Estimated by a model fitted to DFT

Formula & Space group & Case & Functional & Result \\
\hline
zinc-blende GaAs & - & $\mathrm{K_{i}}$–$\mathrm{Te_{As}}$ complex & surrogate HSE06 hybrid DFT & pair binding energy (($\mathrm{Te_{As}}$–$\mathrm{K_{i}}$)$^{0}$ from $\mathrm{Te_{As}}^{+}$ + $\mathrm{K_{i}}^{+}$ + 2 e⁻, positive means attraction) -0.2 eV \\
α-Al2O3 & R-3c & interstitial K next to interstitial O & ML-predicted HSE06 hybrid DFT & pair binding energy (neutral defects, positive means attraction) 4.43 eV \\
rock-salt MgO & - & $\mathrm{V_{Mg}}$–$\mathrm{Cl_{O}}$ complex & ML-estimated HSE06 hybrid DFT & pair binding energy (($\mathrm{Cl_{O}}$–$\mathrm{V_{Mg}}$)$^{-}$ from $\mathrm{Cl_{O}}^{+}$ + $\mathrm{V_{Mg}}^{2-}$, positive means attraction) 2.06 eV \\
low quartz (SiO$_2$) & - & $\mathrm{N_{O}}$–$\mathrm{Al_{Si}}$ complex & ML-estimated HSE06 hybrid DFT & pair binding energy (($\mathrm{Al_{Si}}$–$\mathrm{N_{O}}$)$^{3+}$ from $\mathrm{Al_{Si}}^{+}$ + $\mathrm{N_{O}}^{+}$ + h⁺, positive means attraction) 3.19 eV \\
rutile GeO$_2$ & P4$_2$/mnm & $\mathrm{Si_{Ge}}$–$\mathrm{C_{O}}$ complex & ML-predicted HSE06 hybrid DFT & pair binding energy (($\mathrm{C_{O}}$–$\mathrm{Si_{Ge}}$)$^{0}$ from $\mathrm{C_{O}}^{0}$ + $\mathrm{Si_{Ge}}^{0}$, positive means attraction) 0.02 eV \\
diamond-cubic Ge & - & $\mathrm{Cu_{i}}$–$\mathrm{Be_{i}}$ complex & surrogate HSE06 hybrid DFT & pair binding energy (($\mathrm{Be_{i}}$–$\mathrm{Cu_{i}}$)$^{+}$ from $\mathrm{Be_{i}}^{0}$ + $\mathrm{Cu_{i}}^{+}$, positive means attraction) 0.62 eV \\
monoclinic ZrO$_2$ & P2$_1$/c & $\mathrm{H_{i}}$–$\mathrm{Te_{O}}$ complex & ML-predicted HSE06 hybrid DFT & pair binding energy (($\mathrm{Te_{O}}$–$\mathrm{H_{i}}$)$^{+}$ from $\mathrm{Te_{O}}^{0}$ + $\mathrm{H_{i}}^{+}$, positive means attraction) 0.43 eV \\
ordered Hf$_{0.5}$Zr$_{0.5}$O$_2$ & Pc & $\mathrm{Te_{O}}$–$\mathrm{Si_{Zr}}$ complex, an ordered alloy & surrogate HSE06 hybrid DFT & pair binding energy (($\mathrm{Si_{Zr}}$–$\mathrm{Te_{O}}$)$^{2-}$ from $\mathrm{Si_{Zr}}^{2-}$ + $\mathrm{Te_{O}}^{0}$, positive means attraction) 1.43 eV \\
monoclinic HfO$_2$ & - & $\mathrm{Ni_{i}}$–$\mathrm{F_{O}}$ complex & ML-HSE06 hybrid DFT & pair binding energy (neutral defects, positive means attraction) 0.76 eV \\
zinc-blende GaSb & F-43m & As on Ga's site next to interstitial F & estimated HSE06 hybrid DFT & pair binding energy (($\mathrm{As_{Ga}}$–$\mathrm{F_{i}}$)$^{-}$ from $\mathrm{As_{Ga}}^{0}$ + $\mathrm{F_{i}}^{-}$, positive means attraction) 0.23 eV \\
beta-Ga2O3 & C2/m & B on Ga's site next to a vacancy of O & ML-predicted HSE06 hybrid DFT & pair binding energy (neutral defects, positive means attraction) 0.08 eV \\
2H-MoS$_2$ & P6$_3$/mmc & $\mathrm{Cu_{i}}$–$\mathrm{Se_{S}}$ complex & estimated HSE06 hybrid DFT & pair binding energy (($\mathrm{Se_{S}}$–$\mathrm{Cu_{i}}$)$^{0}$ from $\mathrm{Se_{S}}^{0}$ + $\mathrm{Cu_{i}}^{0}$, positive means attraction) 0 eV \\
InGaZnO$_4$ & P2/m & $\mathrm{O_{i}}$–$\mathrm{Ge_{Ga}}$ complex, an ordered alloy & estimated HSE06 hybrid DFT & pair binding energy (($\mathrm{Ge_{Ga}}$–$\mathrm{O_{i}}$)$^{2+}$ from $\mathrm{Ge_{Ga}}^{+}$ + $\mathrm{O_{i}}^{+}$, positive means attraction) -0.76 eV \\
c-Si & - & $\mathrm{Ti_{Si}}$–$\mathrm{Sb_{Si}}$ complex & ML-estimated HSE06 hybrid DFT & pair binding energy (Fermi level in the middle of the gap, positive means attraction) 0.18 eV \\
ceria (CeO2) & Fm-3m & Mn on Ce's site next to Sc on Ce's site & ML-predicted HSE06 hybrid DFT & pair binding energy (($\mathrm{Mn_{Ce}}$–$\mathrm{Sc_{Ce}}$)$^{0}$ from $\mathrm{Mn_{Ce}}^{+}$ + $\mathrm{Sc_{Ce}}^{-}$, positive means attraction) 0.46 eV \\
α-GaN & - & $\mathrm{Na_{Ga}}$–$\mathrm{Al_{Ga}}$ complex & ML-predicted HSE06 hybrid DFT & pair binding energy (($\mathrm{Al_{Ga}}$–$\mathrm{Na_{Ga}}$)$^{-}$ from $\mathrm{Al_{Ga}}^{0}$ + $\mathrm{Na_{Ga}}^{-}$, positive means attraction) 0.09 eV \\
wurtzite ZnO & P6$_3$mc & $\mathrm{P_{O}}$–$\mathrm{Ag_{Zn}}$ complex & estimated HSE06 hybrid DFT & pair binding energy (($\mathrm{Ag_{Zn}}$–$\mathrm{P_{O}}$)$^{2+}$ from $\mathrm{Ag_{Zn}}^{+}$ + $\mathrm{P_{O}}^{+}$, positive means attraction) 2.24 eV \\
wurtzite AlN & P6$_3$mc & $\mathrm{Si_{Al}}$–$\mathrm{Mn_{Al}}$ complex & ML-estimated HSE06 hybrid DFT & pair binding energy (Fermi level at the valence band maximum, positive means attraction) -1.09 eV \\
2H-WSe$_2$ & - & $\mathrm{Re_{W}}$–$\mathrm{Ca_{W}}$ complex & surrogate HSE06 hybrid DFT & pair binding energy (($\mathrm{Ca_{W}}$–$\mathrm{Re_{W}}$)$^{0}$ from $\mathrm{Ca_{W}}^{-}$ + $\mathrm{Re_{W}}^{+}$, positive means attraction) 0.7 eV \\
zinc-blende InP & - & $\mathrm{N_{P}}$–$\mathrm{Cu_{In}}$ complex & estimated HSE06 hybrid DFT & pair binding energy (($\mathrm{Cu_{In}}$–$\mathrm{N_{P}}$)$^{-}$ from $\mathrm{Cu_{In}}^{-}$ + $\mathrm{N_{P}}^{0}$, positive means attraction) 0.06 eV \\
zinc-blende ZnSe & F-43m & $\mathrm{P_{Se}}$–$\mathrm{Nb_{Zn}}$ complex & surrogate HSE06 hybrid DFT & pair binding energy (neutral defects, positive means attraction) 2.48 eV \\
bixbyite In$_2$O$_3$ & Ia-3 & $\mathrm{Co_{i}}$–$\mathrm{W_{In}}$ complex & estimated HSE06 hybrid DFT & pair binding energy (($\mathrm{W_{In}}$–$\mathrm{Co_{i}}$)$^{3+}$ from $\mathrm{W_{In}}^{3+}$ + $\mathrm{Co_{i}}^{+}$ + e⁻, positive means attraction) -0.74 eV \\
4H-SiC & P6$_3$mc & $\mathrm{V_{Si}}$–$\mathrm{Co_{Si}}$ complex & estimated HSE06 hybrid DFT & pair binding energy (($\mathrm{Co_{Si}}$–$\mathrm{V_{Si}}$)$^{0}$ from $\mathrm{Co_{Si}}^{0}$ + $\mathrm{V_{Si}}^{0}$, positive means attraction) 0.72 eV \\
cubic ZnTe & - & $\mathrm{Ge_{Zn}}$–$\mathrm{F_{Te}}$ complex & ML-estimated HSE06 hybrid DFT & pair binding energy (($\mathrm{F_{Te}}$–$\mathrm{Ge_{Zn}}$)$^{+}$ from $\mathrm{F_{Te}}^{+}$ + $\mathrm{Ge_{Zn}}^{0}$, positive means attraction) 0.8 eV \\
wurtzite BeO & P6$_3$mc & vanadium in an interstitial position neighboring a Ta-for-Be substitution & ML-HSE06 hybrid DFT & pair binding energy (Fermi level at the valence band maximum, positive means attraction) -3.84 eV \\
C & Fd-3m & $\mathrm{O_{C}}$–$\mathrm{Ca_{C}}$ complex & estimated HSE06 hybrid DFT & pair binding energy (Fermi level in the middle of the gap, positive means attraction) 5.92 eV \\
h-BN & - & $\mathrm{N_{B}}$–$\mathrm{Fe_{B}}$ complex & estimated HSE06 hybrid DFT & pair binding energy (($\mathrm{Fe_{B}}$–$\mathrm{N_{B}}$)$^{+}$ from $\mathrm{Fe_{B}}^{0}$ + $\mathrm{N_{B}}^{+}$, positive means attraction) 1.13 eV \\
hexagonal La$_2$O$_3$ & - & $\mathrm{Fe_{i}}$–$\mathrm{Be_{La}}$ complex & estimated HSE06 hybrid DFT & pair binding energy (($\mathrm{Be_{La}}$–$\mathrm{Fe_{i}}$)$^{2+}$ from $\mathrm{Be_{La}}^{-}$ + $\mathrm{Fe_{i}}^{3+}$, positive means attraction) 1.74 eV \\
rutile TiO$_2$ & P4$_2$/mnm & $\mathrm{Zn_{Ti}}$–$\mathrm{Re_{Ti}}$ complex & surrogate HSE06 hybrid DFT & pair binding energy (($\mathrm{Re_{Ti}}$–$\mathrm{Zn_{Ti}}$)$^{0}$ from $\mathrm{Re_{Ti}}^{2+}$ + $\mathrm{Zn_{Ti}}^{2-}$, positive means attraction) 0.47 eV \\
rutile SnO2 & P42/mnm & Cl on O's site next to W on Sn's site & ML-predicted HSE06 hybrid DFT & pair binding energy (($\mathrm{Cl_{O}}$–$\mathrm{W_{Sn}}$)$^{+}$ from $\mathrm{Cl_{O}}^{+}$ + $\mathrm{W_{Sn}}^{0}$, positive means attraction) 0.3 eV \\